# ML estimates (not first-principles results)

crystal  space group  method  hole density-of-states effective mass [mₑ]
Dy₂MoB₂O₉  P1̄  ML-r2SCAN  8.0
NH₄Mg₄(NH₃)(PO₄)₃  P1̄  ML-r2SCAN  11.6
La₆In₄Te₁₃S₂  P3̄  ML-r2SCAN+rVV10  1.46
SbAlSe  P2₁/m  ML-r2SCAN+rVV10  1.10
K₂MnBr₄F₂  C2/m  ML-r2SCAN+U  1.95
Cs4AuI3  Fmm2  ML-r2SCAN+rVV10  5.5
TeH₂O₂  Pna2₁  ML-r2SCAN+rVV10  2.78
Rb₂TaAuO₄  P2₁/m  ML-r2SCAN  4.2
NaAlTe₃O₈  C2  ML-r2SCAN+U  4.0
GdI₃  Cmcm  ML-r2SCAN+rVV10  1.11
LaIn(AsO₄)₂  I4̄  ML-r2SCAN  9.4
ScAg₂BiS₄  P2/m  ML-r2SCAN  0.56
TiCr2P2H2O11  P1  ML-r2SCAN+U  8.6
BaDyIn₄O₇  Cmc2₁  ML-r2SCAN+U  4.6
TlGeBr₃  Pnma  ML-r2SCAN+rVV10  1.53
Sn5H3Si3  P212121  ML-r2SCAN+rVV10  1.51
LaBiTe₃  P2₁/c  ML-r2SCAN+rVV10  1.16
EuYBeCuTe₂Se₂  P2₁/c  ML-r2SCAN+rVV10  20.7
C7H9FO2  C2/c  ML-r2SCAN+rVV10  9.3
HfSeO3  P21/m  ML-r2SCAN+rVV10  2.40
Sr2YInS5  Cmc21  ML-r2SCAN+rVV10  1.96
TaIrSe4  Cm  ML-r2SCAN+rVV10  2.13
Tl₃La₂CeS₆  Pbam  ML-r2SCAN+rVV10  20.1
C₁₄H₁₀MnN₆O₄  Cc  ML-r2SCAN+rVV10  16.1